Neural-network predictions for materials that may not exist (not calculations):

When Cu₄HfS₄ [I4̄2m] is calculated with ML-HSE, the high-frequency dielectric constant is 6.51.

We ran ML-r²SCAN+rVV10 on amorphous Nb55Ta28Hf17 oxide (remark: a learned potential made the glass) and found that its energy of formation ΔEf is -3.02 eV/atom.

We ran ML-r²SCAN+rVV10 with HSE06 band edges on ML phosphorene supported on Ga (010) (remark: this method failed a lab check) and found that its barrier height ΦBn is 0.56 eV.

We ran ML-r²SCAN+rVV10 on melt-quenched amorphous Si₀.₃₈Te₀.₃B₀.₁₇Al₀.₁₅O₁.₈₄ (remark: a learned potential made the glass) and found that its material density is 3.43 g/cm^3.

When La at the Ba position in barium pyrovanadate [C2/m] is calculated with ML-HSE (remark: further charges may be stable), the trap level Et − Ev (+/0) is 3.92 eV.

When the neutral Na vacancy in Na₄Ta₃VO₁₂ [R3] (Na-rich limit) is calculated with ML-r²SCAN, the E_f is 4.61 eV.

We ran ML-RPBE on the (0001) surface of In2WN2 [P-3m1] and found that its RPBE-calculated adsorption energy E_ads for OH is -0.08 eV.

We ran ML-r²SCAN on IrScB (210) [Fdd2] and found that its workfunction is 3.99 eV.

We ran ML-r²SCAN+rVV10 on melt-quenched amorphous InGaSnOx (In:Ga:Sn = 68:22:10) (remark: a learned potential made the glass) and found that its energy of formation ΔEf is -1.83 eV/atom.

When the (111) surface of Zr3TiO2N4 [Ibca] is calculated with ML-r²SCAN, the γ_surf is 1.23 J/m².

We ran ML-HSE06+SOC on the InₓGa₁₋ₓAs (x = 0.4375)/ZnSe₁₋ₓTeₓ (x = 0.625) interface, strained to GaAs (001) (remark: this method failed a lab check) and found that its valence-band edge of In₀.₄₃₇₅Ga₀.₅₆₂₅As above that of ZnSe₀.₃₇₅Te₀.₆₂₅ is 0.16 eV.

When La₂Hf₂O₅Se₂ [I4/mmm] (temp. 300 K) is calculated with ML-r²SCAN, the isotopically pure lattice thermal conductivity is 7.7 W/(m·K).

When Ga at the Si position in iron disilicide [Cmce] (defect formation energy minimized over growth conditions) is calculated with ML-r²SCAN with HSE06 band edges (remark: further charges may be stable), the ΔHf (EF = E_VBM + Eg/2) is 0.29 eV.

We ran ML-r²SCAN with HSE06 band edges on Ta₂Ni on top of Si (111), with interfacial Cl (remark: this method failed a lab check) and found that its barrier height ΦBn is 0.48 eV.

We ran ML-r²SCAN+D4 on BiGeSe₃ (0001) [P3̄1m] and found that its valence band maximum below the vacuum level is 5.83 eV.

We ran ML-r²SCAN on Sc₃Pd₄Ga (102) [P4/mmm] and found that its workfunction is 3.66 eV.